Values estimated by a neural network for materials that may not exist:

1. hexagonal Cs2NaAs (P63/mmc), temperature: 300: ML-r2SCAN+rVV10 mean lattice thermal conductivity with one isotope of each element at 300 K by the Boltzmann equation in r2SCAN 0.69 W/(m K)
2. hexagonal aluminum (P63/mmc), dilute limit of Hf doping: ML-r²SCAN heat of solution from its element -1.00 eV
3. a-Zn–B–Al–O (20.3 at.% Zn, 15 at.% B, 8.8 at.% Al and 55.9 at.% O): ML-r²SCAN (remark: a learned potential made the glass) static dielectric constant 8.5
4. amorphous Si51Zr32Cu9Ca8 oxide: ML-r2SCAN+rVV10 (remark: a learned potential made the glass) density 3.54 g/cm³